These calculated values have been blurred a little, so none is exact

Compound & Space group & System & Theory & Remark & Result \\
\hline
monoclinic hafnium oxide & P21/c, No. 14 & complex of F substituting for O and Sr substituting for Hf (F_O–Sr_Hf) & approximate HSE06 & the host may rearrange around F_O–Sr_Hf(+1); the host may rearrange around Sr_Hf(0) & complex binding energy (positive if bound) for (F_O–Sr_Hf)[+] from F_O[+] + Sr_Hf[0] 1.26 eV \\
ordered Hf0.5Zr0.5O2 & Pc, No. 7 & complex of Al substituting for Zr and Ti substituting for Hf (Al_Zr–Ti_Hf), an ordered alloy & approximate HSE06 & the host may rearrange around Al_Zr–Ti_Hf(+1) & complex binding energy (positive if bound) for (Al_Zr–Ti_Hf)[+] from Al_Zr[0] + Ti_Hf[+] 0.88 eV \\
wurtzite GaN & P63mc & P on N's site next to P on N's site & approximate HSE06 & - & complex binding energy (positive if bound) for (P_N–P_N)[0] from P_N[0] + P_N[0] -0.52 eV \\
monoclinic zirconia & P21/c, No. 14 & complex of Al substituting for Zr and Cl substituting for O (Al_Zr–Cl_O) & approximate HSE06 & - & complex binding energy (positive if bound) for (Al_Zr–Cl_O)[-] from Al_Zr[-] + Cl_O[0] 1.66 eV \\
α-alumina & - & complex of C substituting for O and Mg substituting for Al (C_O–Mg_Al) & approximate HSE06 & C_O–Mg_Al(+5) may not be converged; C_O(+6) may not be converged & complex binding energy (positive if bound) for (C_O–Mg_Al)[5+] from C_O[6+] + Mg_Al[-] 3.02 eV \\
diamond cubic Si & Fd-3m & Pt on Si's site next to Se on Si's site & approximate HSE06 & - & complex binding energy (positive if bound) for (Pt_Si–Se_Si)[2+] from Pt_Si[0] + Se_Si[2+] 1.06 eV \\
alpha-quartz silica & P3221, No. 154 & complex of As substituting for Si and Mg substituting for Si (As_Si–Mg_Si) & approximate HSE06 & the host may rearrange around As_Si–Mg_Si(+2); the host may rearrange around Mg_Si(+1); a lower state of Mg_Si(+1) may be missing & complex binding energy (positive if bound) for Fermi energy at the valence band edge 0.67 eV \\
4H-silicon carbide & P63mc, No. 186 & complex of Sc substituting for Si and Ti substituting for Si (Sc_Si–Ti_Si) & approximate HSE06 & - & complex binding energy (positive if bound) for Fermi energy at mid-gap -0.11 eV \\
h-boron nitride & - & complex of Mg substituting for B and a B vacancy defect (Mg_B–Vac_B) & approximate HSE06 & Mg_B–v_B(-4) may not be converged; Mg_B–v_B can rearrange into a lower defect; v_B(-3) may not be converged; v_B can rearrange into a lower defect & complex binding energy (positive if bound) for Fermi energy at the conduction band edge 0.25 eV \\
2H-molybdenum disulfide & - & complex of C substituting for S and Se substituting for S (C_S–Se_S) & approximate HSE06 & C_S–Se_S(-2) has its parts in two layers & complex binding energy (positive if bound) for (C_S–Se_S)[2-] from C_S[2-] + Se_S[0] -0.32 eV \\
gallium phosphide & - & complex of S substituting for P and Te substituting for P (S_P–Te_P) & approximate HSE06 & - & complex binding energy (positive if bound) for Fermi energy at the valence band edge -0.12 eV \\
beta-gallium oxide & C2/m, No. 12 & complex of F substituting for O and Li substituting for Ga (F_O–Li_Ga) & approximate HSE06 & - & complex binding energy (positive if bound) for (F_O–Li_Ga)[2+] from F_O[+] + Li_Ga[+] 0.19 eV \\
zinc oxide & - & complex of Li substituting for Zn and an O vacancy defect (Li_Zn–Vac_O) & approximate HSE06 & Li_Zn probably holds its hole too weakly here & complex binding energy (positive if bound) for (Li_Zn–Vac_O)[-] from Li_Zn[-] + Vac_O[0] 0.63 eV \\
CuAu-I ordered In0.5Ga0.5As & - & complex of Si substituting for In and Te substituting for As (Si_In–Te_As), an ordered alloy & approximate HSE06 & - & complex binding energy (positive if bound) for Fermi energy at the valence band edge -0.2 eV \\
aluminum nitride & - & complex of Mg substituting for Al and Sc substituting for Al (Mg_Al–Sc_Al) & approximate HSE06 & - & complex binding energy (positive if bound) for Fermi energy at the conduction band edge -0.06 eV \\
gallium arsenide & - & complex of S substituting for As and S substituting for As (S_As–S_As) & approximate HSE06 & the host may rearrange around S_As–S_As(0) & complex binding energy (positive if bound) for (S_As–S_As)[0] from S_As[+] + S_As[+] + 2 e⁻ 0.28 eV \\
zincblende Si0.5Ge0.5 & - & complex of B substituting for Ge and a Ge vacancy defect (B_Ge–Vac_Ge), an ordered alloy & approximate HSE06 & B_Ge–v_Ge(0) can rearrange into a lower defect; v_Ge(0) can rearrange into a lower defect & complex binding energy (positive if bound) for (B_Ge–Vac_Ge)[0] from B_Ge[-] + Vac_Ge[0] + h⁺ 0.43 eV \\
magnesium oxide & - & complex of N substituting for O and Na substituting for Mg (N_O–Na_Mg) & approximate HSE06 & - & complex binding energy (positive if bound) for (N_O–Na_Mg)[0] from N_O[+] + Na_Mg[-] 0.67 eV \\
tetragonal strontium titanate & I4/mcm, No. 140 & complex of La substituting for Sr and an O vacancy defect (La_Sr–Vac_O) & approximate HSE06 & sensitive to the host's soft mode; the perfect host can distort, which the reference lacks & complex binding energy (positive if bound) for neutral defects -0.2 eV \\
C & Fd-3m & P on C's site next to Si on C's site & approximate HSE06 & - & complex binding energy (positive if bound) for (P_C–Si_C)[-] from P_C[0] + Si_C[0] + e⁻ -1.13 eV \\
2H-WSe2 & P63/mmc & Nb on W's site next to interstitial H & approximate HSE06 & - & complex binding energy (positive if bound) for (Nb_W–H_i)[0] from Nb_W[-] + H_i[+] 0.8 eV \\